# Predictions of a model fitted to DFT for real and hypothetical materials (not first-principles results)

monoclinic PdTaNa4O6 [C2] by ML-r2SCAN+U shifted to the HSE06 gap => refractive index extrapolated to infinite wavelength 2.0
rhombohedral YRbTeSe [R3m] by ML-r2SCAN+rVV10 => valence-band separation E_v1 − E_v2 0.00 eV
triclinic W19O30 [P1] by ML-r2SCAN+U => transverse wave speed c_T 2.7 km s⁻¹
tetragonal SnAu2 [I4/mmm] by ML-r2SCAN => N(E_F) 0.30 per eV per atom